Compound	Symmetry	Method	εs
Ca3 In1 O6 Rh1	R-3c, no. 167	ML-r²SCAN	14.8
Cs6Ni5O9(O2)	P-1	ML-r2SCAN+U and HSE06	8.5
S1 Se2 Y2	Cmcm, no. 63	ML-r²SCAN	19.2
Lu2 N3 O2 S1 Sc2 Y1	P-1, no. 2	ML-r²SCAN	23.6
Mn(SO4)2	C2/m	ML-r2SCAN+rVV10 and HSE06	7.0
Fe1 O3 Sb1	R3m, no. 160	ML-r2SCAN+U and HSE06	17.0
CdSO4·H2O	C2/c, no. 15	ML-r2SCAN+U and HSE06	6.8
Ga1 K2 Li3 O4	P21/c, no. 14	ML-r²SCAN	9.7
lithium selenide	Fm-3m, no. 225	ML-r2SCAN and r2SCAN+rVV10	7.3
scandium metaphosphate	Cc, no. 9	ML-r²SCAN	6.18
Ag3 Se3 Te1 V1	R3m, no. 160	ML-r²SCAN	7.2
Ca2PdH4	Pnma	ML-r²SCAN	15.6
CaSr3Br8	Pm-3m	ML-r²SCAN	8.9
Mg2Sn3O8	P4332	ML-r²SCAN	8.3
Al1 F2 I1 O3	P63, no. 173	ML-r²SCAN	6.6
C6H11NO4	C2/c, no. 15	ML-r²SCAN	4.03